Task: estimate the ML-r²SCAN result for rhombohedral MnHgN2Cl2O12 (R32).
Answer: electron effective mass m* 1.3 m₀

Q: What does ML-r²SCAN give for NaLa2SbO6 (P21/c)?
A: The electron effective mass m* is 1.0 m₀.

Q: What does ML-r2SCAN+U give for monoclinic Sr2PrWO6 (C2/m)?
A: The electron effective mass m* is 1.0 m₀.

Q: What does ML-r2SCAN+rVV10 give for hexagonal La2Ge2IBr9 (P-6)?
A: The electron effective mass m* is 6 m₀.